Calculated results with some random noise added

Q: What does approximate HSE06 give for the nearest-neighbour pair of N at an interstitial site and S at a site normally held by N in wurtzite GaN [P63mc]?
A: The binding energy evaluated at mid-gap is -0.73 eV.

Task: estimate the approximate HSE06 result for the Al_Hf-N_O complex in polar orthorhombic HfO2.
Answer: location of ε(+1/-1) above the valence band edge 3.33 eV

Q: What does approximate r2SCAN give for Ru migration by the interstitial mechanism in AlN [P63mc] (wurtzite, charge +2)?
A: The kinetic barrier to long-range diffusion (within the (0 0 1) plane) is 3.69 eV.

Task: estimate the approximate HSE06 result for the O_i defect immediately neighbouring Y occupying one Al site in alpha-Al2O3 [R-3c] (remark: the host may rearrange around O_i(+2)).
Answer: Fermi-level-dependent binding energy at the valence band's top 0.66 eV